Predictions of a model fitted to DFT for materials that may not exist

We ran ML-r2SCAN on Zr2Ni3CoIn2 [P3m1] and found that its A_U is 0.088. We ran ML-r2SCAN on La6Al2Zn4Pt7 [Immm, no. 71] and found that its A_U is 0.92. We ran ML-r2SCAN on Os2Al2Si [P4/mmm, no. 123] and found that its A_U is 0.208. We ran ML-r2SCAN on BaAgScF6 [P42nm, no. 102] and found that its A_U is 4.1. When Ba3Ti2Nb4In2Ge9 [Ibam, no. 72] is calculated with ML-r2SCAN, the A_U is 0.214. When InZrSbO6 [P42nm] is calculated with ML-r2SCAN, the A_U is 1.46. When PdGeAs2 [Cc, no. 9] is calculated with ML-r2SCAN, the A_U is 0.95. We ran ML-r2SCAN on Dy2SnSe5 [Pbam, no. 55] and found that its A_U is 0.285. We ran ML-r2SCAN on Hg2V2O7 [C2/c, no. 15] and found that its A_U is 1.57. We ran ML-r2SCAN on Te3RhAg2Sn3 [P-62m, no. 189] and found that its A_U is 0.43. When SrCu2Ge2 [I4/mmm, no. 139] is calculated with ML-r2SCAN, the A_U is 0.248. When LaRuGe [I4/mmm, no. 139] is calculated with ML-r2SCAN, the A_U is 2.10. When Sc5As4Cu [P4/mmm, no. 123] is calculated with ML-r2SCAN, the A_U is 0.46. When Sc6Al4In8Ga3Ag6 [I4/mmm, no. 139] is calculated with ML-r2SCAN, the A_U is 0.200. When Ni3Ir7Rh4W [C2/m, no. 12] is calculated with ML-r2SCAN, the A_U is 0.29. When Ni5GaSi2 [I4/mmm] is calculated with ML-r2SCAN, the A_U is 1.04. When Sr2GaSbO6 [R3, no. 146] is calculated with ML-r2SCAN, the A_U is 0.79. We ran ML-r2SCAN on Mg7Zn14Pd6Rh6Au3 [P21/m, no. 11] and found that its A_U is 0.62. We ran ML-r2SCAN on Hf4Mg3ZnCo4Cu4 [Pmmm, no. 47] and found that its A_U is 0.43. When PbZnO2 [P63mc, no. 186] is calculated with ML-r2SCAN, the A_U is 1.34. When CaAlTi [P4/nmm, no. 129] is calculated with ML-r2SCAN, the A_U is 1.28. When VMnB [Fddd] is calculated with ML-r2SCAN, the A_U is 0.071. When MgCo4Ga3 [R-3m, no. 166] is calculated with ML-r2SCAN, the A_U is 0.42. We ran ML-r2SCAN on Os2InSi [P4/mmm] and found that its A_U is 0.48.